Estimated by a model fitted to DFT

CsCl-type HoRh(110) on top of orthorhombic Mo2C(010) / surrogate r²SCAN+rVV10 / W_sep 3.57 J/m^2
Pm-3m TiTc(111) on Fm-3m Co(111) / surrogate r²SCAN+rVV10 / W_sep 4.2 J/m^2
I4/mcm Ta2B(101) on Fm-3m TbTe(100) / surrogate r²SCAN+rVV10 / W_sep 2.02 J/m^2
hexagonal MgB2(10-11) on top of tetragonal Ta2Ni(110) / surrogate r²SCAN+rVV10 / W_sep 4.68 J/m^2